Machine-learning estimates, not calculations

| Compound | Theory | Remark | Result |
|---|---|---|---|
| hexagonal LaGa2(10-11) on a hexagonal MoP(10-10) substrate | ML-predicted r2SCAN+rVV10 | - | separation work 2.21 J/m^2 |
| Cmcm YGe3(010) on C2/c LiTa3O8(110) | ML-predicted r2SCAN+rVV10 | this method failed a lab check: work of separation | separation work 1.61 J/m^2 |
| orthorhombic YGe3(010) on a cubic Ca(100) substrate | ML-predicted r2SCAN+rVV10 | - | separation work 2.83 J/m^2 |
| cubic VIr3(110) on a cubic PrHg(111) substrate | ML-predicted r2SCAN+rVV10 | - | separation work 3.76 J/m^2 |
| HfC(001)/Ca(111) interface | ML-predicted r2SCAN+rVV10 | this method has passed no lab check, and failed one on pairs that react | ideal work of separation (W_sep) 1.7 J/m^2 |
| hexagonal MoP(10-11) on a cubic HfMo2(110) substrate | ML-predicted r2SCAN+rVV10 | - | separation work 4.53 J/m^2 |
| hexagonal V2AlC(0001) on a cubic ScAl3(100) substrate | ML-predicted r2SCAN+rVV10 | - | separation work 4.25 J/m^2 |
| orthorhombic Ni2Si(100) on a cubic AlP(110) substrate | ML-predicted r2SCAN+rVV10 | this method failed a lab check: work of separation | separation work 2.24 J/m^2 |